Estimates for ideal, clean interfaces

Pm-3m YAg(110) on P4/mmm CuAu(001) was studied in ML-r2SCAN+rVV10, where its work of separation (WoS) equals 3.1 J/m2.
Within ML-r2SCAN+rVV10, P63/mmc Pm(0001) deposited on Fm-3m La(111) is found to have a work of separation (WoS) of 1.9 J/m2.